Machine-learning estimates, not calculations

Q: What does ML-r²SCAN+rVV10 give for a film of cubic Laves phase LuIr2(100) on cubic Cs2TeBr6(100) (remark: this method failed a lab check: work of separation)?
A: The work of separation is 0.6 J/m².

Q: What does ML-r²SCAN+rVV10 give for a film of cubic PtAl(110) on cubic Ge(110) (remark: this method failed a lab check: work of separation)?
A: The work of separation is 2.5 J/m².

Task: estimate the ML-r²SCAN+rVV10 result for a film of hexagonal WC(11-20) on tetragonal NbAs(001).
Answer: work of separation 4.8 J/m²

Task: estimate the ML-r²SCAN+rVV10 result for a film of cubic VH2(110) on tetragonal AgLaOS(001) (remark: this method failed a lab check: work of separation).
Answer: work of separation 1.5 J/m²

Q: What does ML-r²SCAN+rVV10 give for a film of cubic CoCr2O4(100) on tetragonal AgGaS2(101)?
A: The work of separation is 1.5 J/m².

Task: estimate the ML-r²SCAN+rVV10 result for Cu(001) on top of layered boron nitride-structured BN(0001) (remark: this method failed its lab check).
Answer: work of separation 0.4 J/m²

Q: What does ML-r²SCAN+rVV10 give for Fm-3m Co2MnSi(111) on P63/mmc MoSe2(0001) (remark: this method failed a lab check: work of separation)?
A: The work of separation is 1.3 J/m².

Task: estimate the ML-r²SCAN+rVV10 result for Cmcm CrB(010) on P63mc CuI(10-10) (remark: this method failed a lab check: work of separation).
Answer: work of separation 2.2 J/m²

Task: estimate the ML-r²SCAN+rVV10 result for a film of cubic HfW2(110) on β-Li3Sb(110) (remark: this method failed a lab check: work of separation).
Answer: work of separation 2.1 J/m²

Q: What does ML-r²SCAN+rVV10 give for a film of tetragonal TaMoN(001) on hexagonal VB2(10-12)?
A: The work of separation is 3.4 J/m².

Q: What does ML-r²SCAN+rVV10 give for a film of zircon GdVO4(100) on GaSe(0001) (P6_3/mmc)?
A: The work of separation is 0.3 J/m².

Q: What does ML-r²SCAN+rVV10 give for a film of cubic LaPd3(100) on marcasite-type NiSb2(010)?
A: The work of separation is 2.5 J/m².

Task: estimate the ML-r²SCAN+rVV10 result for a film of trigonal Ni2In3(0001) on hexagonal WB2(0001).
Answer: work of separation 3.2 J/m²

Task: estimate the ML-r²SCAN+rVV10 result for a film of rhombohedral Ni3Se2(10-11) on cubic YPd3(100).
Answer: work of separation 2.4 J/m²

Task: estimate the ML-r²SCAN+rVV10 result for a film of cubic ZrMo2(110) on monoclinic LaTaO4(001) (remark: this method failed a lab check: work of separation).
Answer: work of separation 2.2 J/m²

Q: What does ML-r²SCAN+rVV10 give for a film of cubic LuS(100) on cubic ZnGa2O4(100) (remark: this method failed a lab check: work of separation)?
A: The work of separation is 2.8 J/m².

Q: What does ML-r²SCAN+rVV10 give for Cmcm YBO3(100) on P42/mnm TiO2(110)?
A: The work of separation is 1.4 J/m².

Task: estimate the ML-r²SCAN+rVV10 result for a film of face-centered cubic Pt(111) on trigonal SiTe2(0001).
Answer: work of separation 2 J/m²

Task: estimate the ML-r²SCAN+rVV10 result for a film of trigonal HfTe2(0001) on full-Heusler Co2FeAl(100).
Answer: work of separation 1.5 J/m²

Q: What does ML-r²SCAN+rVV10 give for a film of cubic LaPt2(111) on trigonal Li2CeP2(0001) (remark: this method failed a lab check: work of separation)?
A: The work of separation is 1.8 J/m².

Q: What does ML-r²SCAN+rVV10 give for P63/mmc Cr2AlC(0001) on P-421c Pd4Se(100)?
A: The work of separation is 5 J/m².

Q: What does ML-r²SCAN+rVV10 give for a film of TiO2(100) (P4_2/mnm) on tetragonal LaOBr(001)?
A: The work of separation is 0.2 J/m².

Task: estimate the ML-r²SCAN+rVV10 result for a film of tetragonal Fe2B(211) on cubic Rb2O(111) (remark: this method failed a lab check: work of separation).
Answer: work of separation 0.4 J/m²

Q: What does ML-r²SCAN+rVV10 give for a film of orthorhombic YGe3(010) on hexagonal CdS(10-10) (remark: this method failed a lab check: work of separation)?
A: The work of separation is 1.3 J/m².

Q: What does ML-r²SCAN+rVV10 give for a film of orthorhombic Pt3Ge2(100) on rhombohedral RbNdSe2(10-14) (remark: this method failed a lab check: work of separation)?
A: The work of separation is 1.1 J/m².

Q: What does ML-r²SCAN+rVV10 give for a film of cubic CoAl(100) on hexagonal YCuO2(10-10) (remark: this method failed a lab check: work of separation)?
A: The work of separation is 2.3 J/m².

Q: What does ML-r²SCAN+rVV10 give for a film of cubic YP(100) on cubic SrF2(110) (remark: this method failed a lab check: work of separation)?
A: The work of separation is 0.9 J/m².

Q: What does ML-r²SCAN+rVV10 give for C2/c BiVO4(010) on I4/mmm Ba2HfS4(001)?
A: The work of separation is 0.9 J/m².

Q: What does ML-r²SCAN+rVV10 give for a film of β-Ta2N(11-2-1) on hexagonal MnBi(10-10)?
A: The work of separation is 2 J/m².

Q: What does ML-r²SCAN+rVV10 give for a film of face-centered cubic Pd(110) on trigonal Ta2C(01-11)?
A: The work of separation is 4.4 J/m².

Q: What does ML-r²SCAN+rVV10 give for a film of fcc Cu(100) on hexagonal Mg(10-10)?
A: The work of separation is 2.4 J/m².

Q: What does ML-r²SCAN+rVV10 give for Tl(0001) on top of tetragonal zirconia-structured HfO2(001) (remark: this method failed a lab check: a work of adhesion's change between two substrates)?
A: The work of separation is 0.5 J/m².